Estimates, from a fitted model

# ML-estimated forbidden gap [electronvolts]; ML-estimated enthalpy of formation ΔH_f [eV/atom]
CuMgO2 1.68 -1.9
ZnBi1.23Sb0.77O6 2.12 -1.3
Ba0.85Ca0.15S 3.61 -2.4
MnCd3S4 [#215] 2.71 -0.8
YRbSe2 3.23 -2.0
Ga10Na3AsSe18 2.52 -0.79
Zr2YbKSe7 0.83 -1.5
KDyS1.76Se0.24 3.52 -2.1
Eu3Sb4O9 1.74 -2.3
Nb2Rb3SbSe11 [#9] 1.44 -0.8
Sc8Sb2O15 [I41cd] 4.07 -3.4
Mg0.04Sc1.96S3 2.27 -2.2
GeH7C7Br5 3.23 -0.11
BaP2SO8 7.60 -2.5
NaB3P2Se10 2.52 -0.32
Cd0.89Cu0.11O [Fm-3m] 2.21 -1.2
InGa0.8Ge0.2CuS3.5 2.04 -0.70
VPr4BrO8 2.71 -3.4
SnGa2Ba6Te11 0.91 -1.4
YGa3S6 2.90 -1.3
Al0.62Ga0.38As0.9P0.1 2.13 -0.54
ZnRb2S2 3.96 -1.3
Cu7GeSe5O 1.04 -0.32
MgPtCo2O6 1.69 -1.5